{"compound": "CsRbHf6O13", "space_group": "Cmc21", "method": "ML-r²SCAN+rVV10", "total (electronic + ionic) dielectric constant": 12.7}
{"compound": "In2GaF9", "space_group": "P321", "method": "ML-r2SCAN", "total (electronic + ionic) dielectric constant": 5.76}
{"compound": "Rb4Na4ZnCd3S8", "space_group": "P1, #1", "method": "ML-r²SCAN and r²SCAN+rVV10", "total (electronic + ionic) dielectric constant": 8.8}
{"compound": "Sr3Ga4Ag12PbSe16", "space_group": "Imm2", "method": "ML-r2SCAN", "total (electronic + ionic) dielectric constant": 21.4}
{"compound": "GdLu2H3O3", "space_group": "I-4m2, #119", "method": "ML-r2SCAN", "total (electronic + ionic) dielectric constant": 14.6}
{"compound": "Sc2AlN3", "space_group": "R3m, #160", "method": "ML-r2SCAN", "total (electronic + ionic) dielectric constant": 22.2}
{"compound": "Rb4Au2O", "space_group": "I4/mmm", "method": "ML-r²SCANh", "total (electronic + ionic) dielectric constant": 10.7}
{"compound": "KH2S3", "space_group": "P1, #1", "method": "ML-r²SCAN and r²SCAN+rVV10", "total (electronic + ionic) dielectric constant": 5.37}
{"compound": "La3Zr3TaSi6O25", "space_group": "C2/m, #12", "method": "ML-r²SCAN and HSE06", "total (electronic + ionic) dielectric constant": 13.9}
{"compound": "AgUS3", "space_group": "R3c, #161", "method": "ML-r²SCAN and r²SCAN+rVV10", "total (electronic + ionic) dielectric constant": 21.5}
{"compound": "Ca2MnTiO6", "space_group": "P21/c, #14", "method": "ML-r2SCAN", "total (electronic + ionic) dielectric constant": 43.7}
{"compound": "Ca2SeO5", "space_group": "C2/m, #12", "method": "ML-r2SCAN", "total (electronic + ionic) dielectric constant": 8.4}
{"compound": "NH4Mn(HCO2)Cl2", "space_group": "C2/c, #15", "method": "ML-r²SCAN+U+rVV10 and HSE06", "total (electronic + ionic) dielectric constant": 6.22}
{"compound": "CdAlSbSe", "space_group": "I212121, #24", "method": "ML-r²SCAN and r²SCAN+rVV10", "total (electronic + ionic) dielectric constant": 11.2}
{"compound": "KIn3BiTe8Mo3Br4", "space_group": "P-1, #2", "method": "ML-r²SCAN and r²SCAN+rVV10", "total (electronic + ionic) dielectric constant": 14.6}
{"compound": "γ-Mg2GeO4", "method": "ML-HSE06", "total (electronic + ionic) dielectric constant": 8.0}